crystal	space group	functional	estimated band gap [eV]
IrCo<sub>3</sub>Zn<sub>2</sub>S<sub>8</sub>	#212	ML-HSE06	1.84
GaVO4	I-4	ML-HSE06	5.06
Sn<sub>2</sub>Co<sub>3</sub>BeMg<sub>2</sub>Se<sub>8</sub>	#11	an ML model of an optimally tuned hybrid with spin-orbit coupling	1.18
Y<sub>2</sub>LaTl<sub>3</sub>Se<sub>6</sub>	#12	ML-HSE06	1.87
La<sub>6</sub>Ca<sub>4</sub>S<sub>13</sub>	#38	ML-HSE06	2.03
Be<sub>4</sub>MgSe<sub>2</sub>S<sub>3</sub>	#44	ML-HSE06	3.61
WMgSrBaO<sub>6</sub>	#16	ML-HSE06	4.53
Ca5Mg4O8(OH)F	P-3m1	ML-HSE06+D3	5.70